Learned estimates of DFT results for materials that may not exist (not calculations).

Task: estimate the ML-hybrid DFT (HSE06) result for GeAg2Sn [Cmcm].
Answer: estimated band gap 0.00 eV

Task: estimate the ML-hybrid DFT (HSE06) result for triclinic CaCl<sub>8</sub>Cs<sub>3</sub>Tl<sub>3</sub> [P1].
Answer: estimated band gap 4.64 eV

Task: estimate the ML-hybrid DFT (HSE06) result for triclinic Ir<sub>6</sub>O<sub>36</sub>Sc<sub>17</sub>V [P1].
Answer: estimated band gap 2.82 eV

Q: What does ML-DD-r2SCANH with spin-orbit coupling give for SiTe2Se2 [P31]?
A: The estimated band gap is 1.47 eV.

Q: What does ML-hybrid DFT (HSE06) give for rhombohedral BaKPS<sub>4</sub> [R-3m]?
A: The estimated band gap is 3.21 eV.

Q: What does ML-hybrid DFT (HSE06) give for Co6ZnAl5 [Cmmm]?
A: The estimated band gap is 0.00 eV.

Task: estimate the ML-hybrid DFT (HSE06) result for B12H10BiCl3N2 [P-1].
Answer: estimated band gap 3.64 eV

Q: What does ML-GW (G₀W₀@r2SCAN) give for hexagonal InO<sub>3</sub>Y [P6<sub>3</sub>/mmc]?
A: The estimated band gap is 4.13 eV.

Task: estimate the ML-hybrid DFT (HSE06) result for MgRh2Ge2O8 [Imm2].
Answer: estimated band gap 2.96 eV

Task: estimate the ML-HSEsol result for monoclinic As<sub>11</sub>HgMg<sub>7</sub>Tl<sub>7</sub> [P2<sub>1</sub>/m].
Answer: estimated band gap 0.12 eV

Task: estimate the ML-hybrid DFT (HSE06) result for orthorhombic Br<sub>9</sub>CHg<sub>6</sub>Sb<sub>5</sub>Sc<sub>2</sub> [Pna2<sub>1</sub>].
Answer: estimated band gap 1.55 eV

Task: estimate the ML-GW (G₀W₀@r2SCAN) result for rhombohedral BaF<sub>6</sub>Ti [R-3m].
Answer: estimated band gap 8.87 eV

Task: estimate the ML-hybrid DFT (HSE06) result for tetragonal BeCa<sub>3</sub>N<sub>2</sub>O [P4/mmm].
Answer: estimated band gap 2.22 eV

Task: estimate the ML-G0W0 with spin-orbit coupling result for PbCdGeS4 [I-4].
Answer: estimated band gap 3.01 eV

Q: What does ML-hybrid DFT (HSE06) give for Ag2ZnSBr2 [Cmc21]?
A: The estimated band gap is 2.53 eV.

Q: What does ML-hybrid DFT (HSE06) give for tetragonal AcF<sub>8</sub>Li<sub>2</sub>Pu [I-4]?
A: The estimated band gap is 3.69 eV.